Output of a DFT surrogate for possibly hypothetical materials.

W₂Rb₂O₇ in P2₁/c; ML-HSE06; ε∞ 3.6
AgCuYLiSe₃ in I4; ML-HSE06; ε∞ 7.3
Mg7Ta6O15 in Pm-3n; ML-r2SCANh; ε∞ 5.6
W₃MoZn₄Ti₄O₂₄ in P3̄1c; ML-r2SCAN; ε∞ 5.9
C₁₆H₁₆N₆O₈ in C2; ML-r2SCAN and r2SCAN+rVV10; ε∞ 3.1
MgSrGe in Pnma; ML-r2SCAN; high-frequency dielectric constant ε∞ (r2SCAN) 17
CrAsO₃ in P2₁/c; ML-r2SCAN; ε∞ 4.4
WMgSr₂O₆ in P2₁/c; ML-r2SCAN; high-frequency dielectric constant ε∞ (r2SCAN) 4.0
Ga₇CuKO₁₄H₅ in R3m; ML-r2SCAN; ε∞ 3.7
ScFeN2 in P3m1; ML-HSE06; ε∞ 9
FeScLu₂Sb₆O₁₉ in P3̄m1; ML-HSE06; ε∞ 4.2
C16H14MnGa6S4 in P-1; ML-HSE06; ε∞ 3.9